Q: What does ML-r2SCAN with HSE06's shift give for amorphous silicon aluminum hafnium oxynitride (Si0.57Al0.39Hf0.04O1.381N0.283) (remark: a learned potential made the glass; this method failed a lab check)?
A: The estimated Tauc optical gap is 5.53 eV.

Task: estimate the ML-r2SCAN with HSE06's shift result for a-Si0.84Sc0.16Ox (remark: a learned potential made the glass; this method failed a lab check).
Answer: estimated Tauc optical gap 6.40 eV

Task: estimate the ML-r2SCAN with HSE06's shift result for amorphous Ti67Ta18Ba9La6 oxide (remark: a learned potential made the glass; this method failed a lab check).
Answer: estimated Tauc optical gap 4.20 eV

Task: estimate the ML-r2SCAN with HSE06's shift result for amorphous Ge47Sb3Te37S13 (remark: a learned potential made the glass; this method failed a lab check).
Answer: estimated Tauc optical gap 0.41 eV

Q: What does ML-r2SCAN with HSE06's shift give for amorphous Si77Sc17Ag6 oxide (remark: a learned potential made the glass; this method failed a lab check)?
A: The estimated Tauc optical gap is 6.08 eV.

Q: What does ML-r2SCAN with HSE06's shift give for a-Zr0.87Bi0.13Ox (remark: a learned potential made the glass; this method failed a lab check)?
A: The estimated Tauc optical gap is 4.43 eV.

Q: What does ML-r2SCAN with HSE06's shift give for amorphous As16Se71Te13 (remark: a learned potential made the glass; this method failed a lab check)?
A: The estimated Tauc optical gap is 1.18 eV.

Q: What does ML-r2SCAN with HSE06's shift give for amorphous Se76Al24 oxynitride with 31% N (remark: a learned potential made the glass; this method failed a lab check)?
A: The estimated Tauc optical gap is 3.57 eV.